Q: What does ML-HSE give for a sulfur vacancy (VS) in ThBaS3 (Pnma, no. 62) (remark: further charges may be stable)?
A: The charge-state transition level (+/0) referenced to the VBM is 2.75 eV.

Q: What does ML-r2SCAN+rVV10 give for MoN(10-10) grown on InI(001) (remark: this method failed a lab check)?
A: The work per unit area to separate the interface into two free surfaces is 1.12 J/m2.

Q: What does ML-r2SCAN+rVV10 give for ordered Zr0.25Ti0.75Se2 (R-3m, no. 166)?
A: The enthalpy of formation is -1.35 eV per atom.

Q: What does ML-r²SCAN give for ZnZr2 (R-3m, no. 166)?
A: The mean linear CTE at 300 K is 9.2 10⁻⁶/K.